ScZr2Ni4Ge2Si2 [Immm, no. 71]
functional: ML-r2SCAN
bulk modulus B0: 162 GPa

CoCu5Ni2Ir [R3m, no. 160]
functional: ML-r2SCAN
bulk modulus B0: 198 GPa